Machine-learning estimates, not calculations

When the As-Na pair (As_N–Na_Ga) in GaN (gallium nitride) is calculated with surrogate HSE06 (remark: shallow levels aren't counted), the transition level above valence band (+1/0) is 0.89 eV.
We ran ML-predicted HSE06 on the Na-Li pair (Na_Si–Li_i) in α-quartz SiO2 (remark: shallow levels aren't counted) and found that its transition level above valence band (0/-1) is 2.3 eV.
We ran estimated HSE06 on the Nb-Fe pair (Nb_Zr–Fe_i) in m-ZrO2 (remark: shallow levels aren't counted) and found that its transition level above valence band (-1/-2) is 5.19 eV.
When In on Al's site next to Mg on Al's site in theta-Al2O3 [C2/m] is calculated with surrogate HSE06 (remark: shallow levels aren't counted), the transition level above valence band (0/-1) is 0.7 eV.
When the As-Sr pair (As_Ge–Sr_Ge) in rutile GeO2 is calculated with surrogate HSE06 (remark: shallow levels aren't counted), the transition level above valence band (+1/0) is 0.79 eV.
We ran ML-predicted HSE06 on Y on Hf's site next to interstitial O in HfO2 [Pca21] (remark: shallow levels aren't counted) and found that its transition level above valence band (+2/+1) is 0.52 eV.
When the N-N pair (N_O–N_i) in bixbyite Y2O3 is calculated with ML-estimated HSE06 (remark: shallow levels aren't counted), the transition level above valence band (-2/-3) is 4.56 eV.
When Br on O's site next to interstitial H in bixbyite In2O3 [Ia-3] is calculated with ML-HSE06 (remark: shallow levels aren't counted), the transition level above valence band (+4/+2) is 0.07 eV.
When Br on C's site next to interstitial C in C [Fd-3m] is calculated with estimated HSE06 (remark: shallow levels aren't counted), the transition level above valence band (0/-1) is 3.94 eV.
When the B-Zn pair (B_Si–Zn_Si) in zinc-blende SiGe (an ordered alloy) is calculated with ML-HSE06 (remark: shallow levels aren't counted), the transition level above valence band (-1/-2) is 0.34 eV.
When the Sb-Na pair (Sb_Si–Na_i) in 4H-SiC is calculated with ML-predicted HSE06 (remark: shallow levels aren't counted), the transition level above valence band (+2/0) is 2.85 eV.
When the B-Cu pair (B_Mo–Cu_Mo) in molybdenite (MoS2) [P6_3/mmc] is calculated with estimated HSE06 (remark: shallow levels aren't counted), the transition level above valence band (-1/-2) is 0.66 eV.
When the B-F pair (B_N–F_i) in h-BN [P6_3/mmc] is calculated with surrogate HSE06 (remark: shallow levels aren't counted), the transition level above valence band (+1/0) is 1.51 eV.
We ran surrogate HSE06 on the S-Mn pair (S_Si–Mn_i) in Si (remark: shallow levels aren't counted) and found that its transition level above valence band (+1/0) is 1.03 eV.
When a vacancy of N next to interstitial K in beta-Si3N4 [P63/m] is calculated with ML-estimated HSE06 (remark: shallow levels aren't counted), the transition level above valence band (0/-1) is 3.99 eV.
We ran ML-HSE06 on the Cl-vacancy pair (Cl_O–V_Si) in hafnon (HfSiO4) (remark: shallow levels aren't counted) and found that its transition level above valence band (0/-1) is 2.83 eV.
We ran estimated HSE06 on the Fe-O pair (Fe_i–O_i) in monoclinic HfZrO4 (hafnium zirconium oxide) [Pc] (an ordered alloy) (remark: shallow levels aren't counted) and found that its transition level above valence band (+4/+3) is 0.98 eV.
When the F-vacancy pair (F_P–V_P) in GaP (gallium phosphide) is calculated with ML-estimated HSE06 (remark: shallow levels aren't counted), the transition level above valence band (+1/0) is 1.09 eV.
We ran ML-predicted HSE06 on the As-Fe pair (As_Al–Fe_Al) in rhombohedral perovskite AlLaO3 (remark: shallow levels aren't counted) and found that its transition level above valence band (+3/+2) is 0.56 eV.
We ran ML-predicted HSE06 on the Mg-Mo pair (Mg_Sn–Mo_Sn) in tetragonal rutile SnO2 (remark: shallow levels aren't counted) and found that its transition level above valence band (+1/0) is 0.46 eV.
We ran ML-estimated HSE06 on the P-S pair (P_Te–S_Te) in CdTe (cadmium telluride) (remark: shallow levels aren't counted) and found that its transition level above valence band (+1/-1) is 0.2 eV.
When the Ca-Sn pair (Ca_In–Sn_Ga) in monoclinic InGaZnO4 (indium gallium zinc oxide) [P2/m] (an ordered alloy) is calculated with ML-estimated HSE06 (remark: shallow levels aren't counted), the transition level above valence band (+1/0) is 0.16 eV.
When a pair made of N at the O position and a vanadium interstitial defect in MgO (magnesium oxide) is calculated with ML-estimated HSE06 (remark: shallow levels aren't counted), the transition level above valence band (+2/+1) is 2.95 eV.
We ran ML-estimated HSE06 on the P-vacancy pair (P_O–V_Ti) in tetragonal TiSrO3 [I4/mcm] (remark: shallow levels aren't counted) and found that its transition level above valence band (+3/+1) is 1.74 eV.
We ran estimated HSE06 on the Mn-Ti pair (Mn_Al–Ti_Al) in AlN (aluminum nitride) (remark: shallow levels aren't counted) and found that its transition level above valence band (+1/0) is 1.69 eV.